Machine-learning estimates, not calculations

bulk 2H-WSe2, Ca on the W sublattice as a nearest neighbour of the I_Se substitutional defect / ML-HSE06 / fixed-charge binding energy (q = +1): 0.58 eV
monoclinic HfO2, Lu_Hf-Mg_Hf complex / ML-predicted HSE06 / energy released by the reaction Lu_Hf(0) + Mg_Hf(+1) → Lu_Hf–Mg_Hf(+1): 0.76 eV
orthorhombic Si2N2O, C substituting for N paired with an extra, interstitial Cl atom / estimated HSE06 / binding energy for all-neutral constituents: 1.82 eV
monoclinic ZrO2, complex of one Ga atom in place of a host Zr atom and one Ba atom in place of a host Zr atom at nearest-neighbour separation / ML-HSE06 / binding energy (positive if they attract) (Ba_Zr(0) + Ga_Zr(-1) → Ba_Zr–Ga_Zr(-1)): 1.66 eV
germanium, Mn occupying one Ge site directly beside the B_Ge substitutional defect / ML-estimated HSE06 / binding energy in the neutral charge state: 0.47 eV
hexagonal La2O3 [P-3m1], nearest-neighbour configuration of a vacancy on the O sublattice and Be occupying one La site / surrogate HSE06 / reaction energy gain for Be_La(0) + v_O(+2) → Be_La–v_O(+2): 0.83 eV
3C-SiC, nearest-neighbour configuration of the Bi_Si substitutional defect and the Si monovacancy / ML-estimated HSE06 / binding energy of the pair in charge state +1: 0.43 eV
rutile TiO2 [P42/mnm], Si atom occupying a Ti site next to a Cr interstitial / estimated HSE06 / reaction energy gain for Si_Ti(0) + Cr_i(+1) → Si_Ti–Cr_i(+1): 0.31 eV
SiGe, ordered as zinc blende (the real alloy is random), complex of a Sn atom occupying a Si site and a vacant Si site / estimated HSE06 / binding energy evaluated at mid-gap: 0.22 eV
hafnon, HfSiO4, Mo on Si's site next to Si on Hf's site / ML-HSE06 / binding energy (positive if they attract) (Mo_Si(+1) + Si_Hf(0) → Mo_Si–Si_Hf(+1)): 0.77 eV
α-quartz SiO2, interstitial Cr next to interstitial O / ML-HSE06 / binding energy with the Fermi level at the valence band's top: -0.08 eV
HfZrO4 [Pc], vacant Zr site directly beside a single Sr atom replacing Zr, an ordered alloy / ML-estimated HSE06 / binding energy associated with Sr_Zr(-2) + v_Zr(-2) → Sr_Zr–v_Zr(-4): 0.48 eV
crystalline InGaZnO4, with Ga and Zn ordered in rows, extra O atom between lattice sites immediately neighbouring the Zr-on-In substitution / ML-estimated HSE06 / binding energy for E_F pinned at the conduction band's bottom: 1.18 eV
β-Ga2O3 [C2/m], Ge_Ga-Fe_i complex / surrogate HSE06 / binding energy in the neutral charge state: -0.01 eV
fluorite CeO2, F substituting for O next to a Cl_i interstitial / ML-HSE06 / binding energy (attraction positive) for F_O(+1) + Cl_i(0) → F_O–Cl_i(+1): 0.29 eV
zinc-blende AlAs, complex of a single N atom replacing As and substitutional Ga on the Al site at nearest-neighbour separation / ML-HSE06 / charge-neutral pair binding energy: 0.06 eV
diamond cubic Si, interstitial H next to interstitial Ni / estimated HSE06 / pair binding energy at total charge -1: 0.6 eV
zinc-blende GaAs, Ca at a Ga site paired with O replacing an As atom / ML-predicted HSE06 / energy released by the reaction Ca_Ga(-1) + O_As(+1) → Ca_Ga–O_As(0): 1.57 eV
zircon, ZrSiO4, substitutional Si on the Zr site adjacent to Sn occupying one Si site / surrogate HSE06 / binding energy (attraction positive) for Si_Zr(-1) + Sn_Si(0) → Si_Zr–Sn_Si(-1): 0.75 eV
bixbyite In2O3, interstitial Li atom and an interstitial O atom on neighbouring sites / ML-estimated HSE06 / binding energy (positive if they attract) (Li_i(+1) + O_i(-2) → Li_i–O_i(-1)): 1.27 eV
rhombohedral LaAlO3, C on the O site next to Sr at a La site / surrogate HSE06 / binding energy for C_O(+6) + Sr_La(-1) → C_O–Sr_La(+5): 1.02 eV
bulk hexagonal BN, one Na atom in an interstitial position directly beside a single C atom replacing N / surrogate HSE06 / binding energy of the neutral pair: 4.31 eV
wurtzite GaN, nearest-neighbour configuration of a single I atom replacing N and the Na interstitial / estimated HSE06 / binding energy of the pair in charge state +1: 0.27 eV
w-AlN, complex of an As atom occupying an Al site and a Hf_Al substitution / ML-HSE06 / equilibrium binding energy at the conduction band's bottom: 1.58 eV
α-Al2O3, complex of interstitial Al and a F interstitial / ML-HSE06 / equilibrium binding energy at mid-gap: 2.01 eV
zinc-blende CdTe [F-43m], nearest-neighbour pair of one Zn atom in place of a host Cd atom and a single Al atom replacing Cd / ML-predicted HSE06 / binding energy, neutral complex from neutral partners: 0.06 eV
wurtzite ZnO, nearest-neighbor pair of a Ni_i interstitial and silicon substituting for zinc / ML-estimated HSE06 / charge-conserving binding energy for Si_Zn(+2) + Ni_i(+1) → Si_Zn–Ni_i(+3): -1.2 eV
zinc-blende ZnTe, single Zn vacancy paired with one Ca atom in place of a host Zn atom at nearest-neighbour distance / ML-predicted HSE06 / binding energy (positive if they attract) (Ca_Zn(0) + v_Zn(-1) → Ca_Zn–v_Zn(-1)): 0.28 eV
diamond (C), Au_C substitutional defect as a nearest neighbour of the O_i defect / ML-estimated HSE06 / energy lowering upon pairing, Au_C(+1) + O_i(0) → Au_C–O_i(+1): 2.73 eV
bixbyite Y2O3, Ta_Y-Zr_Y pair / ML-estimated HSE06 / pair binding energy at total charge +1: 0.2 eV
rock-salt MgO, Cd_Mg substitutional defect directly beside Se occupying one O site / ML-HSE06 / binding energy (positive if they attract) (Cd_Mg(0) + Se_O(0) → Cd_Mg–Se_O(0)): 0.27 eV
sphalerite (ZnS), Zr substituting for Zn with Si on the Zn sublattice as its nearest neighbour / ML-estimated HSE06 / binding energy associated with Si_Zn(+2) + Zr_Zn(+2) → Si_Zn–Zr_Zn(+4): -1.54 eV